Approximate values from a learned model:

1. F5HfORb3 [I4mm]: ML-r²SCAN electron effective mass m* 0.56 m_e
2. amorphous Zn0.46Si0.28Al0.2Sn0.06O1.44: ML-r²SCAN+rVV10 (remark: a learned potential made the glass) energy of formation -2.39 eV per atom
3. Nb2Ru2Ta(221) [Cmcm]: ML-r²SCAN CO adsorption energy (r2SCAN) -2.59 eV
4. Co3Cr8NiS16 [R3m]: ML-r²SCANh (remark: without LO-TO splitting) ω_max(Γ) 388 cm^-1